Surrogate-model predictions

| Crystal | Symmetry | System | Functional | Result |
|---|---|---|---|---|
| bixbyite In2O3 | - | complex of substitutional Cl on the O sublattice and a Ti atom occupying an In site | estimated HSE06 | binding energy evaluated at the conduction band's bottom -0.38 eV |
| monoclinic ZrO2 | P21/c | complex of one Hf atom in place of a host Zr atom and the Cu interstitial at nearest-neighbour separation | ML-predicted HSE06 | equilibrium binding energy at the conduction band's bottom 0.11 eV |
| wurtzite GaN | P63mc | As on N's site next to Y on Ga's site | ML-HSE06 | Fermi-level-dependent binding energy at the conduction band's bottom -0.37 eV |
| bulk 2H-MoS2 | - | O_S-Cu_i complex | surrogate HSE06 | charge-neutral pair binding energy 0.23 eV |